Estimated by a model fitted to DFT

hexagonal cadmium(0001) with a monoclinic Pd$_{5}$B$_{2}$(100) overlayer by surrogate r2SCAN+rVV10 => ideal work of separation 2.55 J m⁻²
CuPd(110) on disilicon dinitride oxide (010) by surrogate r2SCAN+rVV10 (remark: this method failed its lab check) => ideal work of separation 2.04 J m⁻²
Pm-3n Nb3Au(100) on Fd-3m HfMo2(100) by surrogate r2SCAN+rVV10 => ideal work of separation 5.6 J m⁻²
cubic iridium(110) with a tetragonal copper dialuminide (211) overlayer by surrogate r2SCAN+rVV10 => ideal work of separation 5.47 J m⁻²